La₂MnNi₉ [P4/mmm], Ni_La–La_Ni double antisite, charge: 0 | ML-r2SCAN | formation energy of a close antisite pair 1.82 eV
Ti₄CrFeC₄H₂ [P4mm], C_H–H_C double antisite, charge: 0 | ML-r2SCAN | formation energy of a close antisite pair -0.07 eV
AgCu₃ [I4/mcm], Cu_Ag–Ag_Cu double antisite, charge: 0 | ML-r2SCAN | formation energy of a close antisite pair 0.10 eV
Al₃Ge₂Sr₃ [Cmcm], Ge_Sr–Sr_Ge double antisite, charge: 0 | ML-r2SCAN | formation energy of a close antisite pair 3.35 eV
Ba₃Sb₇Zn₂ [R3̄m], Sb_Zn–Zn_Sb double antisite, charge: 0 | ML-r2SCAN | formation energy of a close antisite pair 1.03 eV
Au₅NbPd₁₀Pt₂Sc [C2/m], Pd_Nb–Nb_Pd double antisite, charge: 0 | ML-r2SCAN | formation energy of a close antisite pair 0.63 eV
CoGeMn₂ [F4̄3m], Mn_Co–Co_Mn double antisite, charge: 0 | ML-r2SCAN | formation energy of a close antisite pair 0.09 eV
B₂CdTe₄ [I4̄], B_Cd–Cd_B double antisite, charge: 0 | ML-r2SCAN+rVV10 | formation energy of a close antisite pair 1.58 eV